Estimates, from a fitted model

The ML-estimated incompressibility of YbGeTe is on the order of 43 gigapascals.

Correction: the ML-estimated bulk modulus of LiCr2AgO7 is 42 GPa.